# Surrogate-model predictions for materials that may not exist (not calculations)

When Ce15Li5Si3Ge2S35 in P63, hexagonal (for T = 300 K) is calculated with ML-r²SCAN, the isotopically pure lattice thermal conductivity is 1.41 W/(m K). When Bi2Mg9Te6 in I213 (at 300 K) is calculated with ML-r2SCAN+rVV10, the isotopically pure lattice thermal conductivity is 1.59 W/(m K). We ran ML-r²SCAN on Ta4Li9KSb2O18 in P-31m, trigonal and found that its mean lattice thermal conductivity with one isotope of each element at 300 K by the Boltzmann equation in r2SCAN is 2.54 W/(m K). We ran ML-r²SCAN on In6Hg12Ge5Te12S16 in Pm (at 300 K) and found that its isotopically pure lattice thermal conductivity is 0.40 W/(m K). We ran ML-r2SCAN+U on NiSr4O5 in C2/m, monoclinic (for T = 300 K) and found that its isotopically pure lattice thermal conductivity is 3.8 W/(m K). When InCu5O4 in C2/c, monoclinic (for T = 300 K) is calculated with ML-r²SCAN, the isotopically pure lattice thermal conductivity is 4.4 W/(m K). When CdYF5 in C2/c, monoclinic (for T = 300 K) is calculated with ML-r²SCAN, the isotopically pure lattice thermal conductivity is 2.21 W/(m K). When CaZn2P2 in P-3m1 (at 300 K) is calculated with ML-r²SCAN, the isotopically pure lattice thermal conductivity is 7.2 W/(m K). When FeZn3Te7 in P42/mnm, tetragonal is calculated with ML-r²SCAN, the mean lattice thermal conductivity with one isotope of each element at 300 K by the Boltzmann equation in r2SCAN is 2.04 W/(m K). When Y2OSe2 in P21/c, monoclinic (for T = 300 K) is calculated with ML-r²SCAN, the isotopically pure lattice thermal conductivity is 2.96 W/(m K). We ran ML-r²SCAN on ZnRh2O4 in Fd-3m (at 300 K) and found that its isotopically pure lattice thermal conductivity is 56 W/(m K). We ran ML-r²SCAN on Zn3Mg7Se2S8 in P3m1, trigonal (temperature: 300) and found that its mean lattice thermal conductivity with one isotope of each element at 300 K by the Boltzmann equation in r2SCAN is 12.6 W/(m K). We ran ML-r²SCAN on CuK2Sb in Cmcm, orthorhombic and found that its mean lattice thermal conductivity with one isotope of each element at 300 K by the Boltzmann equation in r2SCAN is 1.09 W/(m K). We ran ML-r2SCAN+rVV10 on AgCuAl4Ba2Te9 in P21, monoclinic and found that its mean lattice thermal conductivity with one isotope of each element at 300 K by the Boltzmann equation in r2SCAN is 0.55 W/(m K). We ran ML-r2SCAN+rVV10 on Ga2SrTe4 in Cccm, orthorhombic (for T = 300 K) and found that its isotopically pure lattice thermal conductivity is 1.80 W/(m K). We ran ML-r2SCAN+rVV10 on Ga6Sb4Te3 in Imm2, orthorhombic (temperature: 300) and found that its mean lattice thermal conductivity with one isotope of each element at 300 K by the Boltzmann equation in r2SCAN is 5.7 W/(m K). We ran ML-r²SCAN on strontium indium oxide in P21/m, monoclinic (for T = 300 K) and found that its isotopically pure lattice thermal conductivity is 7.5 W/(m K). When ReTb3O7 in Amm2, orthorhombic (for T = 300 K) is calculated with ML-r²SCAN, the isotopically pure lattice thermal conductivity is 2.86 W/(m K). When ZrCd2O4 in P4122, tetragonal (temperature: 300) is calculated with ML-r²SCAN, the mean lattice thermal conductivity with one isotope of each element at 300 K by the Boltzmann equation in r2SCAN is 5.4 W/(m K). When Hg2Nd2O5 in P42/m, tetragonal is calculated with ML-r²SCAN, the mean lattice thermal conductivity with one isotope of each element at 300 K by the Boltzmann equation in r2SCAN is 4.4 W/(m K). When AlCuTeS in I212121, orthorhombic (for T = 300 K) is calculated with ML-r²SCAN, the isotopically pure lattice thermal conductivity is 4.2 W/(m K). When MoGaCuO5 in Pc, monoclinic (for T = 300 K) is calculated with ML-r²SCAN, the isotopically pure lattice thermal conductivity is 2.61 W/(m K). We ran ML-r2SCAN+rVV10 on AuYSe2 in Ama2, orthorhombic (for T = 300 K) and found that its isotopically pure lattice thermal conductivity is 1.01 W/(m K). We ran ML-r²SCAN on Ti4HgCu3O12 in Im-3, cubic (for T = 300 K) and found that its isotopically pure lattice thermal conductivity is 3.7 W/(m K).